crystal, symmetry, system, theory, remark, result
AgAuF4(100) [I4/mcm] deposited on KErTe2(10-14) [R-3m], -, -, ML-r2SCAN+rVV10 with HSE06 band edges, 4f levels left out, hole barrier from AgAuF4 into KErTe2 -1.78 eV
GeMg3N6Si2, "P-1, no. 2", "Mg diffusion via vacancies, ion charge: 2, path: the easiest", ML-HSE06 on a learned potential's paths, -, diffusion barrier 0.96 eV
largely disordered OsY gate on a-HfO2, -, -, ML-DFT (r2SCAN), a learned potential made the glass; this method failed a lab check, eWF 3.45 eV
Sn2(TeO4)F2·H2O, "P21/c, no. 14", -, ML-hybrid DFT (HSE06), -, predicted bandgap 4.10 eV
Ga2O3, Cmc21, (110) surface, ML-DFT (r2SCAN), -, surface formation energy 0.97 J/m²
Ba2CaHgFe2F14, C2/c, -, ML-hybrid DFT (HSE06), -, predicted bandgap 4.85 eV
Mo2Mn3Si, P63/mmc, -, ML-DFT (r2SCAN), -, bulk modulus B0 185 GPa
Ag2SeO4(001) [Fddd]/ZnTe(110) [F-43m], -, -, ML-r2SCAN+rVV10, this method failed a lab check, work of separation 0.69 J/m²
CsSc(SeO3)2, Pmm2, -, ML-hybrid DFT (HSE06), -, predicted bandgap 5.42 eV
P-3m1 ZrTe2(0001) on I41/a SrAu2O4(100), -, -, ML-r2SCAN+rVV10 with HSE06 band edges, this method failed a lab check, electron Schottky barrier 1.04 eV
a-GeSiTeSe (atomic ratio Ge:Si:Te:Se = 10:21:30:39), -, -, ML-DFT (r2SCAN), a learned potential made the glass, static relative permittivity εr 9.5
P6/mmm YGa2(10-11) on P63/mmc BN(0001), -, -, ML-r2SCAN+rVV10 with HSE06 band edges, this method failed a lab check, electron Schottky barrier 2.18 eV
LaWO4, P2/c, -, ML-r2SCAN+U, -, bulk modulus B0 147 GPa
"P6/mmm LaCu2(10-10) on Pnma YCrO3(100), fit 2", -, -, ML-r2SCAN+rVV10 with HSE06 band edges, this method failed a lab check, electron Schottky barrier 1.50 eV
amorphous Si82Ta18 oxide, -, -, ML-DFT (r2SCAN), a learned potential made the glass, ΔE_form -2.92 eV atom⁻¹
Ag2BaCo2Mg4Ta, "P6/mmm, no. 191", -, ML-DFT (r2SCAN), -, bulk modulus B0 55 GPa